Rough figures, taken from calculations and perturbed at random.

The migration barrier (along [0 0 1]) for gold interstitial migration in HfSiO4 (I41/amd, zircon-type, singly positive), according to approximate r2SCAN, is 0.2 eV.
For phosphorus interstitial migration in Y3Al5O12 (Ia-3d, garnet, singly negative) (remark: In r2SCAN a form with the displaced host atom further from the guest, or the host further rearranged, lies up to 0.3 eV below the lowest compact form), the approximate HSE06 migration barrier (in all three dimensions) is about 1.42 eV.
Question: For ruthenium interstitial migration in AlN (doubly positive), what is the migration barrier (within the (0 0 1) plane) in approximate HSE06? Answer: 3.38 eV.
The approximate HSE06 functional places the migration barrier (in all three dimensions) for iron interstitial migration in Si (net charge 0, unpaired electrons: 2) at about 1.06 eV.
Method: approximate r2SCAN; property: migration barrier (along [0 0 1]); structure: potassium interstitial migration in HfSiO4 (I41/amd, zircon-type, singly positive); value: 0.1 eV.
Approximate r2SCAN | gold interstitial migration in HfO2 (Pca21, polar orthorhombic, triply positive) | migration barrier (along [0 0 1]) | 2.4 eV
The entry for Li migration by the vacancy mechanism in ZnS (F-43m, zinc-blende, on Zn's site, paired with a vacancy of Zn, charge -3) (remark: The guest and the vacancy have formal charges of one sign, so they may repel, and be kept together only by the definition) records the approximate HSE06 migration barrier (in all three dimensions) as 1.08 eV.
With the approximate HSE06 functional, the migration barrier (along [0 1 0]) for W migration by the interstitial mechanism in InGaZnO4 (P2/m, ordered crystalline, charge +4) (remark: In r2SCAN a form with the displaced host atom further from the guest, or the host further rearranged, lies up to 0.8 eV below the lowest compact form) works out to about 1.0 eV.
The migration barrier (in all three dimensions) for As migration by the vacancy mechanism in InP (F-43m, zinc-blende, on P's site, paired with a vacancy of P, charge +1), according to approximate HSE06, is 2.49 eV.
For the migration barrier (along [0 0 1]) for K migration by the interstitial mechanism in TiO2 (P42/mnm, rutile, charge +1), the approximate HSE06 value is about 1.0 eV.
In the case of tungsten interstitial migration in SnO (P4/nmm, tetragonal, triply positive, unpaired electrons: 1) (remark: r2SCAN's barrier changed by +0.41 eV from the smaller supercell to the larger, so it may not be converged in the cell's size), the migration barrier (within the (0 0 1) plane) from approximate r2SCAN is 2.67 eV.
The approximate r2SCAN number for the migration barrier (within the (0 0 1) plane) of carbon interstitial migration in La2O3 (P-3m1, hexagonal, doubly negative) is 1.47 eV.
If approximate r2SCAN is used for diffusion of the Zn_Co-Va_Co complex in CoSi2 (Fm-3m, fluorite-type), the resulting migration barrier (in all three dimensions) is about 3.06 eV.
As for diffusion of the Si_Ga-Va_Ga complex in GaP (doubly negative), the migration barrier (in all three dimensions) with approximate HSE06 comes out at 2.2 eV.
